Surrogate-model predictions

Formula & Method & Remark & Work of separation [J/m²] \\
\hline
hexagonal magnesium(10$\bar{1}$0)/fcc copper(100) junction & ML-predicted r2SCAN+rVV10 & - & 2.4 \\
cubic MgAu(110)/trigonal Ti$_3$O(0001) junction & ML-predicted r2SCAN+rVV10 & - & 3 \\
P21/m ZrTe3(001) on Fm-3m ScAs(100) & ML-predicted r2SCAN+rVV10 & - & 0.6 \\
Fd-3m CoCr2O4(111) on Pna21 CdP2(110) & ML-predicted r2SCAN+rVV10 & - & 1 \\
Fm-3m Pt(100) on Fm-3m KI(100) & ML-predicted r2SCAN+rVV10 & this method failed a lab check: work of separation & 0.8 \\
rhombohedral B$_{13}$C$_2$(01$\bar{1}$2)/anosovite-type tantalum(V) nitride (110) junction & ML-predicted r2SCAN+rVV10 & this method failed a lab check: work of separation & 2.8 \\
hexagonal molybdenum mononitride (10$\bar{1}$0)/orthorhombic strontium zirconate (010) junction & ML-predicted r2SCAN+rVV10 & this method failed a lab check: work of separation & 2.4 \\
tantalum(110) coating on Ta-terminated tungsten carbide-structured tantalum nitride (10$\bar{1}$2) & ML-predicted r2SCAN+rVV10 & this method has passed no lab check, and failed one on pairs that react & 4.2 \\